At the ML-DFT (r2SCAN) level, orthorhombic Ru-V-Pt compound RuVPt [Imma] shows a permittivity at 633 nm (ε2) of 45.6.

At the ML-DFT (r2SCAN) level, Sr2HfRh4Bi3 [P-4m2] shows a permittivity at 633 nm (ε2) of 14.1.

At the ML-DFT (r2SCAN) level, monoclinic Zr-Rh-Ir compound Zr4Rh5Ir [P21] shows a permittivity at 633 nm (ε2) of 23.6.

According to ML-DFT (r2SCAN), tetragonal Zr4Sc2Ni2RhC3 [P4/nmm] has a permittivity at 633 nm (ε2) of 16.7.